Output of a DFT surrogate for known or invented materials

Compound, Symmetry, Case, Theory, Surface energy [J/m2]
CuNb2Se4, P3m1, (11-20) surface, ML-r2SCAN+rVV10, 1.03